Estimated by a model fitted to DFT

Formula & Functional & Remark & Work of separation [J/m²] \\
\hline
P63/mmc Tl(0001) on Pnnm FeAs2(101) & ML-estimated r2SCAN+rVV10 & this method failed a lab check: work of separation & 1.24 \\
NiAs(10$\bar{1}$0) (P6$_3$/mmc) covered by ScNi$_2$(100) (Fd$\bar{3}$m) & ML-estimated r2SCAN+rVV10 & - & 3.57 \\
P4/mmm CuAu(101) on P4/nmm TmOI(001) & ML-estimated r2SCAN+rVV10 & this method failed a lab check: work of separation & 0.45 \\
Ni$_2$B(101) (I4/mcm) covered by LaMg(110) (Pm$\bar{3}$m) & ML-estimated r2SCAN+rVV10 & - & 3.37 \\
BiOCl(001) (P4/nmm) covered by PdTe(10$\bar{1}$0) (P6$_3$/mmc) & ML-estimated r2SCAN+rVV10 & this method failed a lab check: work of separation & 0.2 \\
NbTe$_4$(111) (P4/mcc) covered by Pt(111) (Fm$\bar{3}$m) & ML-estimated r2SCAN+rVV10 & - & 2.08 \\
SrS(100) (Fm$\bar{3}$m) covered by Ti$_4$O$_5$(100) (I4/m) & ML-estimated r2SCAN+rVV10 & this method failed a lab check: work of separation & 1 \\
P63mc InN(11-20) on P-4m2 AlInAs2(100) [zincblende (110)] & ML-estimated r2SCAN+rVV10 & - & 1.52 \\
AgAlTe$_2$(101) (I$\bar{4}$2d) covered by Co$_2$MnSi(110) (Fm$\bar{3}$m) & ML-estimated r2SCAN+rVV10 & this method failed a lab check: work of separation & 1.51 \\
Pm-3m MgAu(100) on Fdd2 Sr3As4(110) & ML-estimated r2SCAN+rVV10 & this method failed a lab check: work of separation & 1.2 \\
TiSi(110) (Pnma) covered by LaPb$_3$(100) (Pm$\bar{3}$m) & ML-estimated r2SCAN+rVV10 & - & 1.75 \\
SnO(001) (P4/nmm) covered by Mo$_2$N(001) (I4$_1$/amd) & ML-estimated r2SCAN+rVV10 & this method failed a lab check: work of separation & 1.13 \\